Estimated by a model fitted to DFT

compound; theory; remark; W_sep [J m⁻²]
Pt3Ge2(001)/NiSb(10-11); ML-estimated r²SCAN+rVV10; -; 2
Cmcm CrB(010) on Fm-3m Ag(111); ML-estimated r²SCAN+rVV10; -; 2.6
Bi2Ir2O7(110)/TbMg(110); ML-estimated r²SCAN+rVV10; -; 4.7
Pnnm CrB4(101) on Pm-3m ZrIr3(100); ML-estimated r²SCAN+rVV10; -; 5.1
Cd(0001)/TaNi3(010); ML-estimated r²SCAN+rVV10; -; 2.9
In6WO12(0001)/hexagonal MoTe2(0001); ML-estimated r²SCAN+rVV10; -; 0.4
Au(001) on ScPO4(100) (zircon structure); ML-estimated r²SCAN+rVV10; this method failed a lab check: a work of adhesion's change between two substrates; 0.5
NiS(11-20)/Lu2Ti2O7(110); ML-estimated r²SCAN+rVV10; this method failed a lab check: work of separation; 0.6
PdHg(110)/CoSi(110); ML-estimated r²SCAN+rVV10; -; 2.4
YNiSb(110)/GaP(110); ML-estimated r²SCAN+rVV10; -; 1.5
Nb5Te4(100)/cubic BN(110); ML-estimated r²SCAN+rVV10; this method failed a lab check: work of separation; 0.3
Ti(0001)/LaH2(110); ML-estimated r²SCAN+rVV10; -; 2
WSi2(101)/Ag(111); ML-estimated r²SCAN+rVV10; -; 2.3
I41/amd MoB(001) on P41212 Ti5Si4(001); ML-estimated r²SCAN+rVV10; -; 4
TiRu(110)/BaAgP(10-12); ML-estimated r²SCAN+rVV10; this method failed a lab check: work of separation; 2.2
Ir(100)/SrNbO3(010); ML-estimated r²SCAN+rVV10; -; 3.3
ZrGe(110)/PtO2(100); ML-estimated r²SCAN+rVV10; this method failed a lab check: work of separation; 4.8
Nb3Ge(100)/AlB2-type YSi2(10-11); ML-estimated r²SCAN+rVV10; -; 3
I4/mmm Gd2BiO2(001) on Fm-3m CaO(100); ML-estimated r²SCAN+rVV10; this method failed a lab check: work of separation; 0.8
Fm-3m Pd(111) on P4/nmm LaCuOSe(101); ML-estimated r²SCAN+rVV10; this method failed a lab check: work of separation; 1.7
TaC(100)/BeTe(110); ML-estimated r²SCAN+rVV10; this method failed a lab check: work of separation; 0.6
Pt3Ge(101)/Sn(100); ML-estimated r²SCAN+rVV10; -; 2.4
α-W(100)/CrO2(101); ML-estimated r²SCAN+rVV10; -; 3.8
Fe3Al(110)/Gd3BiO3(100); ML-estimated r²SCAN+rVV10; this method failed a lab check: work of separation; 2.3
tetragonal YSi2(001)/LiZn(100); ML-estimated r²SCAN+rVV10; -; 1.9
Ru(10-10)/MoSi2(001); ML-estimated r²SCAN+rVV10; -; 5.1
BaO(100)/ThS2(100); ML-estimated r²SCAN+rVV10; -; 0.4
PdCu3(111)/BaI2(001); ML-estimated r²SCAN+rVV10; this method failed a lab check: work of separation; 0.8
Cr3C(010)/V2AlC(0001); ML-estimated r²SCAN+rVV10; -; 6.2
PdHg(101)/TaB(010); ML-estimated r²SCAN+rVV10; -; 3.6
Pm-3m HoHg(100) on I-42m Cu2ZnSiTe4(001); ML-estimated r²SCAN+rVV10; this method failed a lab check: work of separation; 2.4
PdCu3(110)/SrMg(100); ML-estimated r²SCAN+rVV10; -; 2.9